Estimates for ideal, clean interfaces

## P6/mmm NbAu2(10-11) on Cmcm ScGe(111)
ML-estimated r²SCAN+rVV10 results
work of separation (WoS): 2.6 J m⁻²

## Mg(0001)/LaCuO2(11-20) junction
ML-estimated r²SCAN+rVV10 results
remark: this method failed a lab check: work of separation
work of separation (WoS): 0.8 J m⁻²

## Au(111)/ZrB12(110) junction
ML-estimated r²SCAN+rVV10 results
work of separation (WoS): 2.7 J m⁻²

## Ag(110)/HoMg(110) junction
ML-estimated r²SCAN+rVV10 results
work of separation (WoS): 2.3 J m⁻²

## Zr(0001)/BaAg2(011) junction
ML-estimated r²SCAN+rVV10 results
work of separation (WoS): 1.8 J m⁻²

## K2S(111)/KErTe2(0001) junction
ML-estimated r²SCAN+rVV10 results
work of separation (WoS): 0.5 J m⁻²

## R-3 MnTiO3(0001) on Fm-3m BaF2(111)
ML-estimated r²SCAN+rVV10 results
work of separation (WoS): 0.8 J m⁻²

## Im-3m Na(111) on R-3m RbHoO2(0001)
ML-estimated r²SCAN+rVV10 results
remark: this method failed a lab check: work of separation
work of separation (WoS): 0.2 J m⁻²

## YCo5(10-10)/Cu2MgSiS4(010) junction
ML-estimated r²SCAN+rVV10 results
remark: this method failed a lab check: work of separation
work of separation (WoS): 1.5 J m⁻²

## MgAg(111)/ZrS2(0001) junction
ML-estimated r²SCAN+rVV10 results
remark: this method failed a lab check: work of separation
work of separation (WoS): 1.1 J m⁻²

## LiZn(110)/rhombohedral Ga2O3(0001) junction
ML-estimated r²SCAN+rVV10 results
remark: this method failed a lab check: work of separation
work of separation (WoS): 2 J m⁻²

## NdAlO3(01-12)/La2Sn2O7(100) junction
ML-estimated r²SCAN+rVV10 results
work of separation (WoS): 3.2 J m⁻²

## Ta5B6(010)/InSb(100) junction
ML-estimated r²SCAN+rVV10 results
remark: this method failed a lab check: work of separation
work of separation (WoS): 2.3 J m⁻²

## NiB(010)/As2O5(100) junction
ML-estimated r²SCAN+rVV10 results
remark: this method failed a lab check: work of separation
work of separation (WoS): 1.7 J m⁻²

## Pd(111) on MgWO4(010) (wolframite structure)
ML-estimated r²SCAN+rVV10 results
remark: this method failed a lab check: a work of adhesion's change between two substrates
interfacial cleavage energy: 0.9 J m⁻²

## Fe(110)/Ni3N(10-11) junction
ML-estimated r²SCAN+rVV10 results
work of separation (WoS): 4.2 J m⁻²

## TiW(100) [bcc (100)]/TaAs2(10-1) junction
ML-estimated r²SCAN+rVV10 results
work of separation (WoS): 3.4 J m⁻²

## YbIn(110)/RbTmO2(10-14) junction
ML-estimated r²SCAN+rVV10 results
remark: this method failed a lab check: work of separation
work of separation (WoS): 1.1 J m⁻²

## Ni(100)/ScAs(100) junction
ML-estimated r²SCAN+rVV10 results
work of separation (WoS): 2.8 J m⁻²

## I41/a BaWO4(101) on F-43m BeSe(110)
ML-estimated r²SCAN+rVV10 results
work of separation (WoS): 0.6 J m⁻²

## Pt(111) on a Pd2Si(10−11) substrate
ML-estimated r²SCAN+rVV10 results
remark: this method has passed no lab check, and failed one on pairs that react
interfacial cleavage energy: 3.4 J m⁻²

## Ba2ZnAs2(010)/V2O5(001) junction
ML-estimated r²SCAN+rVV10 results
work of separation (WoS): 1.5 J m⁻²

## TiN(100)/CaO2H2(0001) junction
ML-estimated r²SCAN+rVV10 results
remark: this method failed a lab check: work of separation
work of separation (WoS): 0.7 J m⁻²

## BiTi8O7(010)/Ge(100) junction
ML-estimated r²SCAN+rVV10 results
remark: this method failed a lab check: work of separation
work of separation (WoS): 1.7 J m⁻²